None of the values below was calculated or measured; each is a machine-learned estimate of what the named method would yield. Some random noise has been added.

Entry for rock salt-type NbN(110) covered first with 1.0e15 atoms/cm² of S and then with Cr(110) (remark: this method has passed no lab check, and failed one on pairs that react): ML-estimated r2SCAN+rVV10 film-substrate work of separation (including relaxation, with the impurity remaining on the surface where it is more stable) = 1.74 J/m2.
Evaluating the interfacial work of separation (both surfaces relaxed, impurity retained by the one that binds it more strongly) for Nb(110) on FeB-type HfSi(210) with N at a dose of 1.3e15 cm^-2 between them (remark: this method has passed no lab check, and failed one on pairs that react) with ML-estimated r2SCAN+rVV10 gives about 2.10 J/m².
[ML-estimated r2SCAN] The relaxed work of adhesion for rock salt-type TaN(110) covered first with 12.9 atoms/nm² of Cr and then with Pb(001) (remark: not checked against measurements) is 1.76 J/m2.
Question: For the Au(111)/C40-type TaSi2(11-21) junction incorporating Cl at 6.1 atoms per nm² (remark: not checked against measurements), what is the impurity-modified work of separation in ML-estimated r2SCAN? Answer: 0.0 J/m2.
ML-estimated r2SCAN+rVV10 puts the separation energy per unit area (after relaxation, impurity kept on the side that minimizes the energy) for Rh(111) in contact with SrHfO3(001) (orthorhombic perovskite structure) across an interface containing N at 0.33 monolayer coverage (remark: this method failed a lab check: a work of adhesion's change between two substrates) at 1.1 J/m².
Within the ML-estimated r2SCAN+rVV10 approximation, the interfacial work of separation (both surfaces relaxed, impurity retained by the one that binds it more strongly) for the Ir(111)/ZnTiO3(0001) (ilmenite structure) stack with 4.5e14 Ti atoms per square centimetre between the layers (remark: this method failed a lab check: a work of adhesion's change between two substrates) takes the value about 3.5 J/m².
Density functional theory with ML-estimated r2SCAN+rVV10 puts the relaxed separation work (lower of the values for leaving the impurity on the film or on the substrate) for TiSi2(010) (C54 structure) covered first with a sheet density of 4.9e14 Cl atoms per cm² and then with Sn(100) (remark: this method has passed no lab check, and failed one on pairs that react) at about 0.6 J/m2.
The relaxed separation work (lower of the values for leaving the impurity on the film or on the substrate) that ML-estimated r2SCAN assigns to a film of W(110) on B-ended Mo2B(001) (CuAl2 structure) with C at 4.9 atoms per nm² at the interface (remark: not checked against measurements) is 4.4 J/m2.
Note that the ML-estimated r2SCAN+rVV10 interfacial work of separation for the Hf(0001)/Ta2C(01-11) (anti-CdI2 structure) boundary decorated with Al at an areal density of 8.6 nm^-2 (remark: this method has passed no lab check, and failed one on pairs that react) is 3.7 J/m2.
Based on ML-estimated r2SCAN+rVV10, the relaxed interfacial work of separation for an interface holding an amount of C equivalent to 0.45 ML between Ru(0001) and rhombohedral perovskite-type LaAlO3(10-14) (remark: this method failed a lab check: a work of adhesion's change between two substrates) is estimated at about 1.7 J/m².
ML-estimated r2SCAN+rVV10 | the Pd(111)/CrB-type VB(111) interface with F at 13.3 atoms per nm² (remark: this method has passed no lab check, and failed one on pairs that react) | relaxed work of separation (impurity left on the energetically preferred surface) | about 0.65 J/m2
Within ML-estimated r2SCAN+rVV10, the relaxed interfacial work of separation for Ag(001) on Si-ended A15-type V3Si(111) with a sheet density of 4.4e14 N atoms per cm² where the two meet (remark: this method has passed no lab check, and failed one on pairs that react) comes to 1.8 J/m².
Note that the ML-estimated r2SCAN+rVV10 relaxed work of separation (impurity left on the energetically preferred surface) for Ti2N(111) (anti-rutile structure) coated with Rh(001), with C at 0.72 monolayer coverage at the boundary (remark: this method has passed no lab check, and failed one on pairs that react) is about 3.6 J/m2.
